Estimated by a model fitted to DFT

According to ML-estimated HSE, the Li(Hf)-Ca(Hf) associate in monoclinic hafnium(IV) oxide (P21/c) (remark: shallow levels aren't counted) has a transition level above valence band (-1/-2) of 1.58 eV.